Estimates from a network trained on simulations (not first-principles results)

When Zr$_7$Sb$_4$ (101) (C2/m, No. 12) is calculated with ML-r²SCAN, the work function is 3.79 eV.